Surrogate-model predictions

surrogate HSE06 predicts that the N_Si substitutional defect next to one Cr atom in an interstitial position in diamond cubic Si (Fd-3m) (remark: shallow levels aren't counted) has a +1/0 ionization level above the VBM of 0.23 eV.
estimated HSE06 predicts that a complex of Be substituting for Ti and the O_i defect at nearest-neighbour separation in anatase TiO2 (I41/amd) (remark: shallow levels aren't counted) has a -2/-4 thermodynamic level (from VBM) of 3.08 eV.
estimated HSE06 gives Cd in place of one Zr atom next to a H_i interstitial in monoclinic ZrO2 (remark: shallow levels aren't counted) a thermodynamic charge transition level (0/-1) from the valence band of 0.96 eV.
ML-HSE06 gives a nearest-neighbor pair of nickel replacing a lanthanum atom and a chlorine atom occupying an oxygen site in hexagonal La2O3 (remark: shallow levels aren't counted) a transition level above valence band (0/-1) of 3.98 eV.
ML-estimated HSE06 predicts that Mg substituting for In and S occupying one O site side by side in bixbyite In2O3 (remark: shallow levels aren't counted) has a +1/-1 ionization level above the VBM of 2.14 eV.
ML-predicted HSE06 predicts that interstitial F paired with an extra F atom between lattice sites at nearest-neighbour distance in cubic BN (remark: shallow levels aren't counted) has an energy of the 0/-1 transition above the valence band top of 2.86 eV.
ML-HSE06 predicts that interstitial F next to a Li_i interstitial in orthorhombic Si2N2O (remark: shallow levels aren't counted) has a ε(0/-2) − E_V of 5.27 eV.
surrogate HSE06 gives the C_i-Cr_i complex in wurtzite AlN (P63mc) (remark: shallow levels aren't counted) a thermodynamic charge transition level (0/-1) from the valence band of 3.86 eV.
surrogate HSE06 predicts that the S_O-Ti_Hf pair in ferroelectric orthorhombic HfO2 (remark: shallow levels aren't counted) has a +6/+4 level relative to the VBM of 0.93 eV.
estimated HSE06 gives Fe on the Si sublattice paired with Zn occupying one Si site at nearest-neighbour distance in beta-Si3N4 (remark: shallow levels aren't counted) a ε(-3/-4) referenced to the valence band edge of 4.92 eV.
ML-predicted HSE06 predicts that a complex of C replacing a Ge atom and substitutional Zr on the Ge sublattice in rutile GeO2 (P42/mnm) (remark: shallow levels aren't counted) has a transition level above valence band (+1/0) of 0.4 eV.
surrogate HSE predicts that a complex of a vanadium substitutional on silicon and an interstitial copper atom in 4H-SiC (remark: shallow levels aren't counted) has a transition level above valence band (0/-1) of 3.01 eV.
ML-HSE06 predicts that the nearest-neighbour pair of the As_C substitutional defect and the Li interstitial in diamond (remark: shallow levels aren't counted) has an energy of the +1/0 transition above the valence band top of 2.81 eV.
ML-predicted HSE06 gives a vacancy of In next to interstitial Cr in zinc-blende InP (remark: shallow levels aren't counted) a 0/-1 charge-state transition energy above the VBM of 0.47 eV.
estimated HSE06 predicts that the Ga_As-Mo_Ga complex in cubic GaAs (remark: shallow levels aren't counted) has a 0/-1 ionization level above the VBM of 0.81 eV.
surrogate HSE06 gives the 1NN complex of an extra N atom between lattice sites with C occupying one As site in cubic BAs (F-43m) (remark: shallow levels aren't counted) a transition level for 0/-1 relative to the VBM of 1 eV.